formula & method & remark & ideal work of separation (W$_{sep}$) [J/m2] \\
\hline
Ca(001) on KCl(110) & ML-r2SCAN+rVV10 & this method failed a lab check & 0.33 \\
Cu$_3$Au(111) on polar orthorhombic hafnia-type ZrO$_2$(100) & ML-r2SCAN+rVV10 & this method failed a lab check & 0.88 \\
CuZn(110) on BaF2(110) (fluorite structure) & ML-r2SCAN+rVV10 & this method failed a lab check & 0.39 \\
CuAu(101) on MgF$_2$(110) & ML-r2SCAN+rVV10 & this method failed a lab check & 0.53 \\
Al(001) on WC-terminated W$_2$C(110) & ML-r2SCAN+rVV10 & this method failed a lab check & 3.62 \\
Nb(110) on Ta-terminated TaB$_2$(0001) & ML-r2SCAN+rVV10 & this method failed a lab check & 5.20 \\
CuAu(101) on MgWO$_4$($\bar{1}$11) & ML-r2SCAN+rVV10 & this method failed a lab check & 0.63 \\
Ni(001) on Ti-terminated Ti$_5$Si$_3$(10$\bar{1}$1) & ML-r2SCAN+rVV10 & this method failed a lab check & 4.57 \\